These calculated values have been blurred a little, so none is exact

A nearest-neighbor pair of an O interstitial and Cl replacing a C atom in 4H-SiC (P63mc) was studied in approximate HSE06, where its stabilization energy of the pair in Cl_C(0) + O_i(0) → Cl_C–O_i(0) equals 3.11 eV.
Within approximate HSE06, the nearest-neighbour pair of substitutional Sr on the Hf site and F at a site normally held by O in monoclinic HfO2 (P21/c) is found to have a complex binding energy with E_F at mid-gap of 0.76 eV.